Approximate values: calculated results with some random noise added.

What does approximate HSE06 give for the metastable transition level ε(4−/5−) measured from the VBM of an O vacancy next to a Hf vacancy in ordered Hf0.5Zr0.5O2 (Pc, ordered alloy phase) (remark: v_Hf–v_O(-4) may not be converged)? 5.7 eV.
Within approximate HSE06, the metastable transition level ε(1−/2−) measured from the VBM for Mg on Hf's site next to Mg on Hf's site in HfZrO4 (Pc, an ordered alloy) (remark: the host may rearrange around Mg_Hf–Mg_Hf(-2)) comes to 0.75 eV.
For Sn on Hf's site next to Sn on Hf's site in monoclinic HfO2 (P21/c), the approximate HSE06 metastable transition level ε(2−/3−) measured from the VBM is about 5.1 eV.
When Zn at the Ga position next to C at the O position in monoclinic Ga2O3 is treated with approximate HSE06, the metastable transition level ε(3+/2+) measured from the VBM is 3.79 eV.
